Q: What does ML-HSE06 + spin-orbit coupling give for Al0.3125Ga0.6875As0.75P0.25/Hg0.25Zn0.25Mg0.5Se on InP(001) (remark: this method failed a lab check)?
A: The valence band step from Hg0.25Zn0.25Mg0.5Se to Al0.3125Ga0.6875As0.75P0.25 is 1.0 eV.

Q: What does ML-r2SCAN meta-GGA give for ZrPd3 on ZnSe(001)?
A: The interface energy per unit area is 1.0 J m⁻².